| Formula | Theory | Remark | Band offset CBM(Al0.8125Ga0.1875Sb) − CBM(Al0.5625Ga0.4375As0.625Sb0.375) [eV] |
|---|---|---|---|
| Al0.5625Ga0.4375As0.625Sb0.375/Al0.8125Ga0.1875Sb heterojunction on a (001) GaSb substrate | ML-HSE06 + spin-orbit coupling | this method failed a lab check | 0.49 |